ML-r²SCAN gives MgCdO2 [I-42d, no. 122] a polaron binding energy E_p (holes) of 217 meV.
ML-r2SCAN+rVV10 and r2SCAN gives Mg3Ga2Bi4Te4S8 [C2/c] a polaron binding energy E_p (holes) of 35 meV.